Machine-learning estimates, not calculations

{"formula": "bixbyite Y2O3", "case": "complex of Be on the Y site and an extra, interstitial C atom", "xc": "estimated HSE06", "binding energy (positive if they attract) (Be_Y(-1) + C_i(+2) → Be_Y–C_i(+1)) [eV]": 3.02}
{"formula": "4H-SiC", "sg": "P63mc", "case": "Ga_Si-Te_C pair", "xc": "ML-estimated HSE06", "defect-pair binding energy for Ga_Si(-1) + Te_C(+2) → Ga_Si–Te_C(+1) [eV]": 1.33}
{"formula": "wurtzite AlN", "case": "C_Al-N_i pair", "xc": "ML-predicted HSE06", "binding energy (positive if they attract) (between neutral defects) [eV]": 4.89}
{"formula": "zinc-blende BAs", "case": "Te_As-C_i complex", "xc": "surrogate HSE06", "binding energy of the pair in charge state +1 [eV]": 0.2}
{"formula": "bulk 2H-MoS2", "case": "Re_Mo-F_i pair", "xc": "ML-predicted HSE06", "binding energy (positive if they attract) (Fermi level at the conduction band's bottom) [eV]": -0.02}
{"formula": "AlAs", "case": "Se_As with a neighbouring V_As, q = 0, zinc-blende", "xc": "ML-r2SCAN", "migration barrier [eV]": 2.68}
{"formula": "zinc-blende GaAs", "case": "single Ga atom replacing As in the first coordination shell of one C atom in place of a host As atom", "xc": "ML-predicted HSE06", "remark": "shallow levels aren't counted", "0/-1 charge-state transition energy above the VBM [eV]": 0.44}
{"formula": "hexagonal La2O3", "case": "Na_i defect as a nearest neighbour of C at a site normally held by La", "xc": "ML-predicted HSE06", "remark": "shallow levels aren't counted", "CBM-referenced depth of ε(+2/-2) [eV]": 1.46}
{"formula": "zinc-blende GaP", "case": "N interstitial beside Zr on the Ga site", "xc": "ML-HSE06", "energy released by the reaction Zr_Ga(+1) + N_i(-1) → Zr_Ga–N_i(0) [eV]": 1.2}
{"formula": "InP", "sg": "F-43m", "case": "interstitially diffusing Ni [+2], zinc-blende", "xc": "surrogate HSE06", "migration barrier [eV]": 0.97}
{"formula": "2H-WSe2", "case": "F on the Se sublattice and Zr at a site normally held by W on neighbouring sites", "xc": "estimated HSE06", "neutral complex dissociation energy [eV]": 2.11}
{"formula": "polar orthorhombic HfO2", "sg": "Pca21", "case": "B on Hf's site next to Sc on Hf's site", "xc": "estimated HSE06", "binding energy for B_Hf(-1) + Sc_Hf(-1) → B_Hf–Sc_Hf(-2) [eV]": 0.02}
{"formula": "zinc-blende ZnSe", "case": "interstitial Ti, q = 0", "xc": "ML-estimated r2SCAN", "kinetic barrier to long-range diffusion [eV]": 1.11}
{"formula": "β-Si3N4", "sg": "P63/m", "case": "interstitial H atom and Sb occupying one Si site on neighbouring sites", "xc": "estimated HSE06", "binding energy of the -4 complex [eV]": -0.46}
{"formula": "Ge-I", "case": "W on Ge's site next to interstitial F", "xc": "estimated HSE06", "binding energy evaluated at the conduction band's bottom [eV]": 0.44}
{"formula": "quartz (SiO2)", "sg": "P3221", "case": "N on O's site next to a vacancy of Si", "xc": "ML-estimated HSE06", "binding energy for N_O(0) + v_Si(0) → N_O–v_Si(0) [eV]": 3.3}